Estimates from a network trained on simulations (not simulated directly).

Within ML-r2SCAN meta-GGA, the (110) surface of PbTeO3 (P41) is found to have an E_vac − E_VBM of 5.61 eV. Ba4SeSb (I4mm) was studied in ML-r2SCAN+rVV10, where its shear modulus of elasticity equals 11.7 GPa. Within ML-HSE06 hybrid DFT, Ac2MgO4 (R3m) is found to have a predicted energy band gap of 4.30 eV. a KCl(110)/ZrOS(100) heterostructure was studied in ML-r2SCAN+rVV10 with HSE06 band edges, where its hole barrier from the film into the substrate equals -2.23 eV. 1L-MoSe2 contacted by Ag(110) was studied in ML-r2SCAN+rVV10, where its Wad (unrelaxed) equals 0.77 J/m^2. Within ML-r2SCAN with hybrid band edges, amorphous Hf0.9La0.1O1.95 on Si (remark: a learned potential made the glass; this method failed a lab check) is found to have an electron barrier height of 1.59 eV. Sr4Ga6Co3PPt3 (P4mm) was studied in ML-r2SCAN meta-GGA, where its plasma energy ħω_p equals 2.77 eV. Within an ML model of a learned potential, amorphous 52MgO–32SiO2–16SrO (mol%) is found to have a ρ of 3.14 g/cm3. Co78Y22 amorphous alloy was studied in ML-r2SCAN meta-GGA (remark: a learned potential made the glass), where its energy of formation equals 0.02 eV per atom. Within ML-r2SCAN meta-GGA, the Cd_Ge + Ge_Cd antisite pair in CdGeAs2 (I-42d) (charge: 0) is found to have a site-exchange energy for two neighboring atoms of 1.29 eV. Within ML-r2SCAN meta-GGA, Au8CoLa4 (P21/c) is found to have a predicted energy band gap of 0.00 eV. amorphous 63.4HfO2–27.3ZrO2–9.3Sc2O3 (mol%) was studied in ML-r2SCAN+rVV10 (remark: a learned potential made the glass), where its energy of formation equals -3.73 eV per atom.